Estimates, from a fitted model

ML-estimated melting point [kelvins]
Na₅As₂F₁₅: 686
Hf₂O(VO₄)₂: 2001
In₇Te₃: 671
AlTe: 1198
Cs₂ZnI₄: 736
Al₀.₃Ga₀.₇N₅O₁₄: 430
ErZnGa: 1467
IF3: 355
La₂Ni₁₇: 1554
AsOF3: 352
LiAlC₂O₆: 1029
SrMgGeSe₄: 1226
SeI₄: 382
Ca(NiGe)₂: 1412
BaOs₂Sn₂: 1710
Na₃La₄Zr₂Re₃S₂₂: 1346